Surrogate-model predictions

Crystal, Method, Remark, W_sep [J/m^2]
Fm-3m ScSb(100) on Fddd TiSi2(010), ML-estimated r2SCAN+rVV10, -, 1.46
P63/mmc Mg(10-10) on Fddd TiGe2(111), ML-estimated r2SCAN+rVV10, -, 1.54
hexagonal BaNiO₃(10-10) on a B1 LiF(100) substrate, ML-estimated r2SCAN+rVV10, -, 0.44
hexagonal La(0001) on a cubic BaSe(100) substrate, ML-estimated r2SCAN+rVV10, this method failed a lab check: work of separation, 0.81
cubic Ge(100) on an orthorhombic InS(100) substrate, ML-estimated r2SCAN+rVV10, -, 0.78
face-centered cubic Ni(111) on a cubic HfO₂(111) substrate, ML-estimated r2SCAN+rVV10, this method failed a lab check: work of separation, 1.22
P63/mmc Hf(10-10) on P4/mmm MnPt(110), ML-estimated r2SCAN+rVV10, -, 4.33
NiAl(110)–TiSi(001) (FeB type) interface, ML-estimated r2SCAN+rVV10, "this method has passed no lab check, and failed one on pairs that react", 2.83
TaN(11-20) (P-6m2) on a trigonal V₆C₅(0001) substrate, ML-estimated r2SCAN+rVV10, -, 4.42
cubic CoSi(111) on a trigonal SnS₂(0001) substrate, ML-estimated r2SCAN+rVV10, this method failed a lab check: work of separation, 2
quartz-type AlAsO₄(0001) on a palmierite-type Ba₃V₂O₈(0001) substrate, ML-estimated r2SCAN+rVV10, -, 1.33
fcc Cu(111) on a tetragonal TaP(103) substrate, ML-estimated r2SCAN+rVV10, -, 2.91
P21/m TaSe3(001) on I4/mmm Bi2O2Te(103), ML-estimated r2SCAN+rVV10, this method failed a lab check: work of separation, 0.45
CsCl-type TiTc(110) on a bcc Cs(111) substrate, ML-estimated r2SCAN+rVV10, -, 0.76
R-3c Cr2O3(01-12) on C2/c BiO2(100), ML-estimated r2SCAN+rVV10, -, 0.8
R-3m KNdS2(10-14) on R-3m KHoS2(10-14), ML-estimated r2SCAN+rVV10, -, 1.15
cubic ScPt₃(100) on a cubic Ir(111) substrate, ML-estimated r2SCAN+rVV10, -, 4.54
monoclinic Ni₃Sn₄(20-1) on an orthorhombic Fe₃Al₂Si₄(001) substrate, ML-estimated r2SCAN+rVV10, -, 2.79
hexagonal MoTe₂(0001) on a cubic BaS(100) substrate, ML-estimated r2SCAN+rVV10, -, 0.38
anti-ThCr2Si2-type Gd₂BiO₂(101) on a monoclinic Ga₄GeO₈(001) substrate, ML-estimated r2SCAN+rVV10, this method failed a lab check: work of separation, 1.56
Im-3m W(110) on P63/mcm Sc5Si3(0001), ML-estimated r2SCAN+rVV10, -, 4.06
cubic HfRu(100) on a tetragonal RbN₃(001) substrate, ML-estimated r2SCAN+rVV10, this method failed a lab check: work of separation, 2.26
anti-ThCr2Si2-type Gd₂BiO₂(101) on a wurtzite-stannite Cu₂ZnSiS₄(010) substrate, ML-estimated r2SCAN+rVV10, this method failed a lab check: work of separation, 0.79
high-temperature hexagonal BaAl₂O₄(0001) on a rosiaite-type PbSb₂O₆(11-20) substrate, ML-estimated r2SCAN+rVV10, -, 1.95